Surrogate-model predictions

Formula  Method  Remark  Work of separation [J/m²]
Fd-3m PrPt2 (111)/P6/mmm SrAg5 (0001)  estimated r2SCAN+rVV10  -  2.6
R-3m PdCoO2 (0001)/P21 HfZrO4 (10-2) [ferroelectric hafnia (210)]  estimated r2SCAN+rVV10  this method failed a lab check: work of separation  2.2